Rough figures, taken from calculations and perturbed at random

α-Al2O3, single Ca atom replacing Al immediately neighbouring substitutional Ti on the Al site by approximate HSE06 => binding energy (positive if they attract) (Ca_Al(-1) + Ti_Al(+1) → Ca_Al–Ti_Al(0)) 0.5 eV
monoclinic HfO2, complex of the H_i defect and the S_O substitutional defect at nearest-neighbour separation by approximate HSE06 (remark: a level of S_O–H_i may be missing) => binding energy (positive if they attract) (S_O(0) + H_i(-1) → S_O–H_i(-1)) 0.39 eV